compound, theory, remark, result
amorphous As73Al27 oxynitride with 39% N, ML-r2SCAN, a learned potential made the glass, estimated band gap including tail states 2.56 eV
amorphous Mg53As47 oxide, ML-r2SCAN, a learned potential made the glass, estimated band gap including tail states 3.50 eV
melt-quenched amorphous Ge11Sb19Se70, ML-r2SCAN+D3, a learned potential made the glass, estimated electronic gap not counting tail states 1.43 eV
melt-quenched amorphous (Al2O3)0.342(Y2O3)0.325(SiO2)0.333, ML-r2SCAN, a learned potential made the glass, estimated band gap including tail states 4.43 eV